Machine-learning estimates, not calculations

We ran ML-predicted HSE06 on a Mg atom occupying a C site next to substitutional S on the C sublattice in 4H-SiC (space group P63mc) and found that its energy lowering upon pairing, Mg_C(-1) + S_C(+2) → Mg_C–S_C(+1) is 1.2 eV.